Neural-network predictions for known or invented materials (not first-principles results)

At the ML-r2SCAN level, amorphous Fe74B22W4 (remark: a learned potential made the glass; the modulus is about 15% above a fully relaxed glass's) shows an elastic modulus (E) of 183 GPa.